compound	symmetry	system	method	remark	result
rhombohedral C6H12PN3S	R3m	-	ML-r2SCAN+rVV10	-	electron effective mass 2.0 electron masses
orthorhombic Ba2IrO4 (barium iridium oxide)	Pna2_1	-	ML-r²SCAN	-	hole mass 12 m_e
monoclinic Zr6C3N2	C2/m	-	ML-r²SCAN	-	formation energy -1.4 eV per atom
hexagonal Pr(0001)/β-TeO3(10-11) interface	-	-	ML-r2SCAN+rVV10 with HSE06 band edges	this method failed a lab check; 4f levels left out	electron barrier -0.3 eV
cubic Tm3LaSe3S3	I2_13	(110) surface, from the bulk band edges	ML-HSE	4f levels left out	ionization energy 6.5 eV
monoclinic Nb3Na3Rb14Sb2S13	Cm	-	ML-r2SCAN+rVV10	-	electron effective mass 3 electron masses
non-crystalline GeTeSe (atomic ratio Ge:Te:Se = 29:15:56)	-	-	ML-r2SCAN+rVV10	a learned potential made the glass	density 4.4 g/cm³
BaHf2SiH2Pd2	Pnma	(010) surface	ML-r²SCAN	-	surface energy 1.0 J/m²
non-crystalline Si20.8Al20.8O29.8N28.6	-	-	ML-r2SCAN+rVV10	a learned potential made the glass	density 3.0 g/cm³
monoclinic NbSbO4	C2/c	-	ML-r²SCAN	without LO-TO splitting	highest zone-center phonon 847 cm⁻¹
monoclinic Al2K3B9H30	P2_1/m	-	ML-r2SCAN+rVV10	-	bulk modulus 11 GPa
Bi2MgSO6	Cm	-	ML-r2SCAN+U	-	electron effective mass 0.6 electron masses